{"compound": "Cu3 In3 Se8", "space_group": "R-3m, #166", "method": "ML-r2SCAN meta-GGA", "Poisson ratio": 0.39}